{"compound": "CGaPr3", "space_group": "Pm-3m", "method": "ML-r2SCAN meta-GGA", "Im ε_inter at ħω = 3 eV": 11.6}
{"compound": "Sr3Ir2Sb4", "space_group": "C2/m", "method": "ML-r2SCAN+rVV10", "Im ε_inter at ħω = 3 eV": 9.3}
{"compound": "SrMg2Ga3SiNi", "space_group": "P4/mmm", "method": "ML-r2SCAN meta-GGA", "Im ε_inter at ħω = 3 eV": 16.5}
{"compound": "Ga2Hf6Nb", "space_group": "P-62m", "method": "ML-r2SCAN meta-GGA", "Im ε_inter at ħω = 3 eV": 15.1}
{"compound": "Cu5Pt4Y", "space_group": "P4/mmm", "method": "ML-r2SCAN meta-GGA", "Im ε_inter at ħω = 3 eV": 12.5}
{"compound": "AlRh3Zr2", "space_group": "P2_1", "method": "ML-r2SCAN meta-GGA", "Im ε_inter at ħω = 3 eV": 17.7}
{"compound": "Ca3GaPd", "space_group": "P2_1/m", "method": "ML-r2SCAN meta-GGA", "Im ε_inter at ħω = 3 eV": 4.94}
{"compound": "ordered Ba0.5Sr0.5CuMg", "space_group": "P-3m1", "method": "ML-r2SCAN meta-GGA", "Im ε_inter at ħω = 3 eV": 4.07}
{"compound": "Ti4Fe3Ru", "space_group": "P4/mmm", "method": "ML-r2SCAN meta-GGA", "Im ε_inter at ħω = 3 eV": 30.8}
{"compound": "Al2Hf5Ir", "space_group": "I4/mcm", "method": "ML-r2SCAN meta-GGA", "Im ε_inter at ħω = 3 eV": 12.3}
{"compound": "La8YSc2Ag2Rh2", "space_group": "Cmc21", "method": "ML-r2SCAN meta-GGA", "Im ε_inter at ħω = 3 eV": 10.5}
{"compound": "Ag3BaOs", "space_group": "Imma", "method": "ML-r2SCAN meta-GGA", "Im ε_inter at ħω = 3 eV": 10.0}
{"compound": "CoLa4Si4Zr3", "space_group": "P-4m2", "method": "ML-r2SCAN meta-GGA", "Im ε_inter at ħω = 3 eV": 14.4}
{"compound": "Hg2PtZn3", "space_group": "Cm", "method": "ML-r2SCAN meta-GGA", "Im ε_inter at ħω = 3 eV": 12.5}
{"compound": "IrRh5Zr4", "space_group": "P4/mmm", "method": "ML-r2SCAN meta-GGA", "Im ε_inter at ħω = 3 eV": 17.9}
{"compound": "Ta4Al3Ga3B10", "space_group": "Imm2", "method": "ML-r2SCAN meta-GGA", "Im ε_inter at ħω = 3 eV": 18.6}